# A fitted model's guesses for known or invented materials

With ML-HSE06+SOC, we obtain for the InxGa1−xAs (x = 0.4375)/In0.125Al0.25Ga0.625As heterojunction on a (001) GaAs substrate (remark: this method failed a lab check) a conduction band offset E_c(In0.125Al0.25Ga0.625As) − E_c(In0.4375Ga0.5625As) of 0.44 eV.
With ML-HSE06+SOC, we obtain for the MgS1−xSex (x = 0.5625)/MgS0.5Se0.375Te0.125 heterojunction on a (001) GaP substrate (remark: this method failed a lab check) a conduction band offset E_c(MgS0.5Se0.375Te0.125) − E_c(MgS0.4375Se0.5625) of -0.04 eV.
Calculations on the InxGa1−xAs (x = 0.5)/InAs1−xSbx (x = 0.25) heterojunction on a (001) InP substrate with ML-HSE06+SOC (remark: this method failed a lab check) yield a conduction band offset E_c(InAs0.75Sb0.25) − E_c(In0.5Ga0.5As) of -0.11 eV.
With ML-HSE06+SOC, we obtain for In0.0625Al0.5625Ga0.375As/AlAs on GaAs(110) (remark: this method failed a lab check) a conduction band offset E_c(AlAs) − E_c(In0.0625Al0.5625Ga0.375As) of -0.22 eV.
Calculations on the AlAs1−xPx (x = 0.9375)/AlxGa1−xAs (x = 0.4375) heterojunction on a (110) GaAs substrate with ML-HSE06+SOC (remark: this method failed a lab check) yield a conduction band offset E_c(Al0.4375Ga0.5625As) − E_c(AlAs0.0625P0.9375) of 0.56 eV.
Calculations on the GaAs/HgxMg1−xSe (x = 0.25) heterojunction on a (001) Hg0.25Mg0.75Se substrate with ML-HSE06+SOC (remark: this method failed a lab check) yield a conduction band offset E_c(Hg0.25Mg0.75Se) − E_c(GaAs) of 0.17 eV.
With ML-HSE06+SOC, we obtain for the Al0.5Ga0.5As0.625Sb0.375/AlxGa1−xAs (x = 0.4375) heterojunction on a (001) GaP substrate (remark: this method failed a lab check) a conduction band offset E_c(Al0.4375Ga0.5625As) − E_c(Al0.5Ga0.5As0.625Sb0.375) of 0.21 eV.
With ML-HSE06+SOC, we obtain for the In0.1875Ga0.8125As0.0625Sb0.9375/InxGa1−xSb (x = 0.1875) heterojunction on a (001) InAs substrate (remark: this method failed a lab check) a conduction band offset E_c(In0.1875Ga0.8125Sb) − E_c(In0.1875Ga0.8125As0.0625Sb0.9375) of 0.07 eV.
With ML-HSE06+SOC, we obtain for the GaAs1−xPx (x = 0.5625)/Al0.375Ga0.625As0.6875Sb0.3125 heterojunction on a (001) In0.5Al0.5P substrate (remark: this method failed a lab check) a conduction band offset E_c(Al0.375Ga0.625As0.6875Sb0.3125) − E_c(GaAs0.4375P0.5625) of 0.12 eV.
With ML-HSE06+SOC, we obtain for the Si1−xGex (x = 0.90625)/In0.5625Al0.4375As0.375P0.625 heterojunction on a (001) Ge substrate (remark: this method failed a lab check) a conduction band offset E_c(In0.5625Al0.4375As0.375P0.625) − E_c(Si0.09375Ge0.90625) of 0.23 eV.
With ML-HSE06+SOC, we obtain for the Si1−xGex (x = 0.53125)/Si1−xGex (x = 0.96875) heterojunction on a (001) Si0.03Ge0.97 substrate (remark: this method failed a lab check) a conduction band offset E_c(Si0.03125Ge0.96875) − E_c(Si0.46875Ge0.53125) of 0.31 eV.
With ML-HSE06+SOC, we obtain for In0.125Al0.8125Ga0.0625N/Al0.1875Ga0.8125N on ZnO(0001) (remark: this method failed a lab check) a conduction band offset E_c(Al0.1875Ga0.8125N) − E_c(In0.125Al0.8125Ga0.0625N) of -0.39 eV.
With ML-HSE06+SOC, we obtain for the AlxGa1−xSb (x = 0.4375)/InP1−xSbx (x = 0.375) heterojunction on a (110) InAs substrate (remark: this method failed a lab check) a conduction band offset E_c(InP0.625Sb0.375) − E_c(Al0.4375Ga0.5625Sb) of -0.82 eV.
Calculations on the In0.125Al0.6875Ga0.1875As/InxAl1−xP (x = 0.3125) heterojunction on a (001) GaAs substrate with ML-HSE06+SOC (remark: this method failed a lab check) yield a conduction band offset E_c(In0.3125Al0.6875P) − E_c(In0.125Al0.6875Ga0.1875As) of -0.27 eV.
With ML-HSE06+SOC, we obtain for the Hg0.5625Cd0.4375S0.75Se0.25/In0.3125Al0.1875Ga0.5As0.4375P0.5625 heterojunction on a (001) In0.625Al0.375As substrate (remark: this method failed a lab check) a conduction band offset E_c(In0.3125Al0.1875Ga0.5As0.4375P0.5625) − E_c(Hg0.5625Cd0.4375S0.75Se0.25) of 1.01 eV.
Calculations on the InxGa1−xAs (x = 0.5)/In0.25Al0.375Ga0.375As heterojunction on a (001) GaAs substrate with ML-HSE06+SOC (remark: this method failed a lab check) yield a conduction band offset E_c(In0.25Al0.375Ga0.375As) − E_c(In0.5Ga0.5As) of 0.49 eV.
Calculations on In0.625Al0.1875Ga0.1875As/AlAs0.625P0.375 on InP(001) with ML-HSE06+SOC (remark: this method failed a lab check) yield a conduction band offset E_c(AlAs0.625P0.375) − E_c(In0.625Al0.1875Ga0.1875As) of 0.31 eV.
With ML-HSE06+SOC, we obtain for the InxGa1−xAs (x = 0.75)/AlxGa1−xAs (x = 0.625) heterojunction on a (001) InP substrate (remark: this method failed a lab check) a conduction band offset E_c(Al0.625Ga0.375As) − E_c(In0.75Ga0.25As) of 0.87 eV.
Calculations on In0.75Al0.25As0.8125P0.1875/In0.1875Al0.8125As0.375Sb0.625 on GaSb(110) with ML-HSE06+SOC (remark: this method failed a lab check) yield a conduction band offset E_c(In0.1875Al0.8125As0.375Sb0.625) − E_c(In0.75Al0.25As0.8125P0.1875) of 1.07 eV.
With ML-HSE06+SOC, we obtain for the Ge/GaP1−xSbx (x = 0.625) heterojunction on a (001) Ge0.9375Sn0.0625 substrate (remark: this method failed a lab check) a conduction band offset E_c(GaP0.375Sb0.625) − E_c(Ge) of 0.37 eV.
Calculations on the GaAs/Cd0.75Mg0.25S0.6875Se0.3125 heterojunction on a (110) InP substrate with ML-HSE06+SOC (remark: this method failed a lab check) yield a conduction band offset E_c(Cd0.75Mg0.25S0.6875Se0.3125) − E_c(GaAs) of 0.16 eV.
With ML-HSE06+SOC, we obtain for the InAs/Al0.8125Ga0.1875As0.25Sb0.75 heterojunction on a (001) In0.1875Al0.8125As0.5Sb0.5 substrate (remark: this method failed a lab check) a conduction band offset E_c(Al0.8125Ga0.1875As0.25Sb0.75) − E_c(InAs) of 1.25 eV.
With ML-HSE06+SOC, we obtain for the In0.1875Al0.8125As0.6875P0.3125/InP heterojunction on a (110) GaAs0.8125Sb0.1875 substrate (remark: this method failed a lab check) a conduction band offset E_c(InP) − E_c(In0.1875Al0.8125As0.6875P0.3125) of -0.33 eV.
Calculations on the Si1−xSnx (x = 0.03125)/GaP1−xSbx (x = 0.75) heterojunction on a (001) Si0.75Ge0.25 substrate with ML-HSE06+SOC (remark: this method failed a lab check) yield a conduction band offset E_c(GaP0.25Sb0.75) − E_c(Si0.96875Sn0.03125) of 0.37 eV.
Calculations on the Si/HgxZn1−xS (x = 0.3125) heterojunction on a (001) Si0.1875Ge0.8125 substrate with ML-HSE06+SOC (remark: this method failed a lab check) yield a conduction band offset E_c(Hg0.3125Zn0.6875S) − E_c(Si) of 0.14 eV.
Calculations on the AlAs/In0.1875Al0.0625Ga0.75As heterojunction on a (001) InP substrate with ML-HSE06+SOC (remark: this method failed a lab check) yield a conduction band offset E_c(In0.1875Al0.0625Ga0.75As) − E_c(AlAs) of -0.44 eV.
Calculations on the InP1−xSbx (x = 0.625)/In0.8125Ga0.1875As0.6875Sb0.3125 heterojunction on a (001) In0.6875Ga0.3125Sb substrate with ML-HSE06+SOC (remark: this method failed a lab check) yield a conduction band offset E_c(In0.8125Ga0.1875As0.6875Sb0.3125) − E_c(InP0.375Sb0.625) of -0.36 eV.
With ML-HSE06+SOC, we obtain for the InxGa1−xAs (x = 0.4375)/Ge1−xSnx (x = 0.125) heterojunction on a (001) InP substrate (remark: this method failed a lab check) a conduction band offset E_c(Ge0.875Sn0.125) − E_c(In0.4375Ga0.5625As) of 0.03 eV.
With ML-HSE06+SOC, we obtain for the In0.0625Ga0.9375As0.5P0.5/Al0.8125Ga0.1875As0.75Sb0.25 heterojunction on a (001) InP substrate (remark: this method failed a lab check) a conduction band offset E_c(Al0.8125Ga0.1875As0.75Sb0.25) − E_c(In0.0625Ga0.9375As0.5P0.5) of 0.38 eV.
With ML-HSE06+SOC, we obtain for the In0.625Al0.375As0.3125P0.6875/AlxGa1−xAs (x = 0.875) heterojunction on a (001) GaAs substrate (remark: this method failed a lab check) a conduction band offset E_c(Al0.875Ga0.125As) − E_c(In0.625Al0.375As0.3125P0.6875) of -0.03 eV.
Calculations on the AlSb/InAs1−xPx (x = 0.1875) heterojunction on a (001) GaSb substrate with ML-HSE06+SOC (remark: this method failed a lab check) yield a conduction band offset E_c(InAs0.8125P0.1875) − E_c(AlSb) of -1.32 eV.
With ML-HSE06+SOC, we obtain for the Ge1−xSnx (x = 0.125)/Si0.78125Ge0.15625Sn0.0625 heterojunction on a (001) Si0.5Ge0.5 substrate (remark: this method failed a lab check) a conduction band offset E_c(Si0.78125Ge0.15625Sn0.0625) − E_c(Ge0.875Sn0.125) of -0.28 eV.